Predictions of a model fitted to DFT for possibly hypothetical materials (not first-principles results):

With ML-DFT-r2SCAN, we obtain for trigonal SrAg6F8 (P3, #143) (remark: without LO-TO splitting) a highest zone-center phonon frequency of 367 cm⁻¹.
With ML-r²SCAN+U, we obtain for monoclinic lithium aluminate (C2/m, #12) (remark: without LO-TO splitting) a highest zone-center phonon frequency of 767 cm⁻¹.
With ML-r²SCANh, we obtain for BaAu2SnSe4 (Pban) (remark: without LO-TO splitting) a highest zone-center phonon frequency of 254 cm⁻¹.
Calculations on rhombohedral Sr2GaRhO5 (R3m, #160) with ML-DFT-r2SCAN (remark: without LO-TO splitting) yield a highest zone-center phonon frequency of 717 cm⁻¹.
With ML-DFT-r2SCAN, we obtain for rhombohedral FeCu (R-3m, #166) (remark: without LO-TO splitting) a highest zone-center phonon frequency of 283 cm⁻¹.
Calculations on tetragonal Zn3CdS4 (I-42m, #121) with ML-HSEsol (remark: without LO-TO splitting) yield a highest zone-center phonon frequency of 329 cm⁻¹.
Calculations on monoclinic MgCoGe2O6 (C2/c, #15) with ML-r²SCAN+U (remark: without LO-TO splitting) yield a highest zone-center phonon frequency of 843 cm⁻¹.
With ML-r²SCAN+rVV10, we obtain for triclinic Lu4Zr3O12 (P-1, #2) (remark: without LO-TO splitting) a highest zone-center phonon frequency of 726 cm⁻¹.
With ML-DFT-r2SCAN, we obtain for trigonal Sc3Pt2 (P-3m1, #164) (remark: without LO-TO splitting) a highest zone-center phonon frequency of 246 cm⁻¹.
Calculations on tetragonal CsGa5Te8 (I-4m2, #119) with ML-DFT-r2SCAN (remark: without LO-TO splitting) yield a highest zone-center phonon frequency of 235 cm⁻¹.
Calculations on Pr3Al2NiO9 (Cmcm) with ML-r²SCAN+U (remark: without LO-TO splitting) yield a highest zone-center phonon frequency of 792 cm⁻¹.
With ML-DFT-r2SCAN, we obtain for rhombohedral Sr3InAlO6 (R-3c, #167) (remark: without LO-TO splitting) a highest zone-center phonon frequency of 643 cm⁻¹.